ML-r2SCAN with HSE06 band edges predicts that Pt₂Sn₃/SiGe(001) (remark: this method failed a lab check) has a barrier height Φ_Bn of 0.8 eV.
ML-r2SCAN+rVV10 gives a Ca1 F2(011) slab (Pnma, #62) an ionization potential of 8.5 eV.
ML-r2SCAN+rVV10 with HSE06 band edges gives P4132 Nb3Al2C(100) on R-3m TlSbTe2(10-14) (remark: this method failed a lab check) a barrier height Φ_Bn of 0.0 eV.
ML-r2SCAN predicts that H2 Li12 S3 Te5 U2 (P3̄m1, #164) has an E_f of -1.2 eV per atom.
ML-r2SCAN+rVV10 gives Cs1 Li2 Nb1 Te4 (C2, #5) a predicted E_gap of 1.1 eV.
ML-RPBE gives a K4 Mg1 S8 Ti3(0001) slab (R3̄m, #166) a RPBE E_ad(CO) of -0.3 eV.
ML-r2SCAN predicts that Li1 Na1 Se2 Zn1 (I4̄m2, #119) has a hole eff. mass of 0.9 m0.
ML-HSE06 predicts that Cr3 Hf1 N3 Sc1 Zr4 (C2/m, #12) has a predicted E_gap of 0.0 eV.
ML-r2SCAN+rVV10 gives the Pd(111)/1L-PtSe₂ junction a work of adhesion W_adh for rigid separation of 1.7 J/m^2.
ML-r2SCAN+rVV10 predicts that Si–Ga–O–N glass (28.4 at.% Si, 10.5 at.% Ga, 37.8 at.% O and 23.2 at.% N) (remark: a learned potential made the glass) has a per-atom formation energy of -2.0 eV per atom.
ML-GW (G₀W₀@r2SCAN) gives Ca2RuB6 (R-3m) a predicted E_gap of 0.4 eV.
ML-r2SCAN with HSE06's shift predicts that amorphous Ta61Si13La13Hf13 oxide (remark: a learned potential made the glass; this method failed a lab check) has a predicted E_g (Tauc) of 4.9 eV.
ML-r2SCAN predicts that Au1 In4 Pr1 (P6̄2m, #189) has a plasma frequency of 3.9 eV.
ML-r2SCAN gives Ca1 Cu2 Zn4 (I4/mmm, #139) a plasma frequency of 5.7 eV.
ML-r2SCAN gives a B2 Mg3 Mo2(150) slab (Cmmm, #65) a vacuum work function of 4.0 eV.
ML-r2SCAN+rVV10 gives Ag1 Hg1 Sb1 Se3 (P2₁/m, #11) a hole eff. mass of 0.6 m0.
ML-HSE06 gives the neutral V_O defect in Ba1 O12 S4 Sc2 (P1̄, #2) (O-rich) a ΔE_f of 3.4 eV.
ML-revTPSS gives NbSeS (P-3m1) an E_f of -1.0 eV per atom.
ML-HSE06 predicts that the Sn_Sb defect in As1 O3 Sb1 (P2₁/c, #14) (remark: further charges may be stable) has an acceptor ionization energy (0/-) of 1.7 eV.
ML-r2SCAN gives Sm on ZnSe(001) an interfacial energy σ of -3.4 J/m^2.
ML-r2SCAN+rVV10 gives ZnIn2Se4 (I-42m) an electron effective mass of 0.15 m0.
ML-r2SCAN predicts that a Cu1 N1 Ti2(041) slab (Cmcm, #63) has a surface formation energy of 1.9 J/m^2.
ML-PBEsol predicts that an Al8 Sc1 Y3(112̄3) slab (P3m1, #156) has a vacuum work function of 3.7 eV.
ML-r2SCAN with HSE06 band edges predicts that TaTe₂/c-BN(001) (remark: this method failed a lab check) has a barrier height Φ_Bn of 3.2 eV.
ML-RPBE gives a Cr2 Pd1 Ru2 V14 Zn1(301) slab (I4/mmm, #139) a DFT-RPBE adsorption energy E_ads of H of -0.9 eV.
ML-r2SCAN predicts that Li7CuGe4Pb4O16 (P21/c) has a modulus of rigidity (G) of 28 GPa.
ML-r2SCAN gives a kesterite Cu₂ZnGeTe₄(101) slab a vacuum work function of 5.1 eV.
ML-PBEsol predicts that Hf3RuGa3Ge2 (P-62m) has a compression modulus of 143 GPa.
ML-r2SCAN gives a Nb1 Pd2 Pt3(100) slab (P2₁/m, #11) a surface formation energy of 1.9 J/m^2.
ML-r2SCAN gives amorphous Cu64Si36 oxynitride with 31% N (remark: a learned potential made the glass) a ΔE_form of -1.7 eV per atom.
ML-r2SCAN+rVV10 with HSE06 band edges predicts that Pb(111) on LiF(001) (rock salt structure) has a barrier height Φ_Bn of 6.0 eV.
ML-r2SCAN+rVV10 with HSE06 band edges gives Sn(100) on La-ended La2SiO5(010) (X1 oxyorthosilicate structure) a barrier height Φ_Bn of 2.4 eV.